Task: estimate the ML-r2SCAN+rVV10 result for non-crystalline Al26.8Ti7.9Zr3O62.2 (remark: a learned potential made the glass).
Answer: material density 3.60 g cm⁻³

Q: What does ML-HSE06 + spin-orbit coupling give for the GaAsP (75% P)/In0.625Ga0.375As0.0625P0.9375 heterojunction, pseudomorphic on Al0.75Ga0.25As(001) (remark: this method failed a lab check)?
A: The VBO (first layer − the second layer) is 0.17 eV.